Estimates, from a fitted model

Columns: ML-estimated fundamental band gap [eV]; ML-estimated formation enthalpy [eV/atom]; ML-estimated thermal conductivity [W/(m K)]; ML-estimated Debye θ [K]; ML-estimated bulk modulus B [GPa]
Er3Bi3B4P6O30 = 4.5, -2.6, 2.18, 434, 104
ordered Mg0.25Hg0.75Te = 0.42, -0.36, 0.96, 143, 39.1
Y2SeO2 (P-3m1) = 3.7, -3.6, 8.0, 418, 114
Rb2InSe10 = 1.8, -0.50, 0.500, 155, 16.5
BaGe0.999Bi0.001O3 = 4.8, -2.6, 2.51, 305, 57
Er3FeAlS7 = 1.5, -1.8, 1.29, 292, 74
Ba5BeIn6Se15 = 2.2, -1.3, 0.60, 187, 37.0
CuSbHgS0.3Se2.7 = 1.0, -0.26, 0.481, 165, 37.7
CaSc2O0.36S3.64 (Pnma) = 2.5, -2.4, 2.70, 405, 85
Ba3Bi2TeS9 = 1.6, -1.1, 0.54, 206, 33.5
K4TiSe4 = 2.3, -1.4, 0.87, 167, 16.8
LiH9O5 = 7.1, -1.2, 1.85, 461, 24.3
Eu3Si2Ag2Se8 = 2.2, -1.2, 0.79, 193, 42.1
Zn0.97Hg0.03Te = 2.0, -0.58, 5.6, 220, 49.4
Eu4.5Hg3As4Cl6 = 1.4, -1.6, 0.95, 176, 36.5
BN0.99S0.01 = 5.9, -1.3, 314, 1651, 286
BaKH3Pd = 2.5, -0.46, 1.78, 231, 25.3
TiAg2TeO6 = 2.4, -1.5, 1.54, 324, 112
Sr2SmInS5 = 2.8, -2.0, 1.01, 272, 56
BaMg1.7Sr0.3N2 = 2.3, -0.9, 2.34, 392, 77
Ga1.25Fe0.75O3 = 2.5, -2.0, 7.4, 582, 199
Li2Zn2S3 = 3.8, -1.2, 3.71, 386, 56
SrCdSiO4 = 4.6, -2.8, 2.27, 410, 101
Ba1.95Sr0.05AgSi3 = 0.17, -0.52, 1.39, 277, 51
K2Cd0.96Co0.04Si3Se8 = 2.6, -0.9, 0.80, 183, 22.1
Nd3B(SO)3 = 2.5, -2.9, 2.17, 332, 96
CsYZnS3 = 3.3, -1.8, 1.31, 232, 31.3
Rb3Mn0.97Cd0.03F7 = 3.0, -2.9, 0.99, 232, 29.7
Nb2Pt3O8 = 1.8, -1.6, 5.6, 338, 152
Sr3Al3P5 = 1.9, -1.1, 3.43, 353, 58
Ta2Zn2CoO8 = 3.1, -2.4, 2.15, 415, 163
K9Bi13Se24 = 0.8, -0.68, 0.77, 181, 33.9